InGaN2(010) (Pmc2_1) [wurtzite (10-10)] covered by Nb(110) (Im-3m) | ML-r²SCAN+rVV10 with HSE06 band edges (remark: this method failed a lab check) | E_c − E_F at the interface: -0.1 eV
SnS2(0001) (P-3m1) covered by Pd(111) (Fm-3m) | ML-r²SCAN+rVV10 with HSE06 band edges (remark: this method failed a lab check) | E_c − E_F at the interface: 0.5 eV
B6As(10-11) (R-3m) covered by Zr2Ni(101) (I4/mcm), coincidence cell 2 | ML-r²SCAN+rVV10 with HSE06 band edges (remark: this method failed a lab check) | E_c − E_F at the interface: 1.2 eV
LaLuO3(111) (Pnma) covered by Zr2InN(0001) (P6_3/mmc) | ML-r²SCAN+rVV10 with HSE06 band edges (remark: this method failed a lab check) | E_c − E_F at the interface: 2.2 eV
P4/mmm FeNi(101) on R-3c InF3(0001) | ML-r²SCAN+rVV10 with HSE06 band edges (remark: this method failed a lab check) | E_c − E_F at the interface: 0.9 eV
Fd-3m ZrMo2(111) on P-3m1 MgI2(0001) | ML-r²SCAN+rVV10 with HSE06 band edges (remark: this method failed a lab check) | E_c − E_F at the interface: 0.5 eV
Cu2ZnSiS4(010) (Pmn2_1) covered by NbN(10-10) (P-6m2) | ML-r²SCAN+rVV10 with HSE06 band edges (remark: this method failed a lab check) | E_c − E_F at the interface: 2.1 eV
AlN(11-20) (P6_3mc) covered by TmTl(110) (Pm-3m) | ML-r²SCAN+rVV10 with HSE06 band edges (remark: this method failed a lab check; 4f levels left out) | E_c − E_F at the interface: 2.5 eV
ZnAl2O4(110) (Fd-3m) covered by PdCu3(110) (Pm-3m) | ML-r²SCAN+rVV10 with HSE06 band edges (remark: this method failed a lab check) | E_c − E_F at the interface: 2.6 eV
InPS4(100) (I-4) covered by La(0001) (P6_3/mmc) | ML-r²SCAN+rVV10 with HSE06 band edges (remark: this method failed a lab check) | E_c − E_F at the interface: 1.2 eV
B6O(10-11) (R-3m) covered by Ta2C(01-11) (P-3m1) | ML-r²SCAN+rVV10 with HSE06 band edges (remark: this method failed a lab check) | E_c − E_F at the interface: 1.1 eV
KF(100) (Fm-3m) covered by HoRh(100) (Pm-3m) | ML-r²SCAN+rVV10 with HSE06 band edges (remark: this method failed a lab check; 4f levels left out) | E_c − E_F at the interface: 1.6 eV
FeSi2(110) (Cmce) covered by Pt2Si3(10-10) (P6_3/mmc) | ML-r²SCAN+rVV10 with HSE06 band edges (remark: this method failed a lab check) | E_c − E_F at the interface: 1.2 eV
Pm-3m SrHg(110) on Immm K2PtS2(001) | ML-r²SCAN+rVV10 with HSE06 band edges (remark: this method failed a lab check) | E_c − E_F at the interface: 0.4 eV
P6/mmm SrPd5(10-10) on F-43m CuI(110) | ML-r²SCAN+rVV10 with HSE06 band edges (remark: this method failed a lab check) | E_c − E_F at the interface: 1.6 eV
ScPdSb(100) (F-43m) covered by NbIr3(110) (Pm-3m), coincidence cell 3 | ML-r²SCAN+rVV10 with HSE06 band edges (remark: this method failed a lab check) | E_c − E_F at the interface: 0.5 eV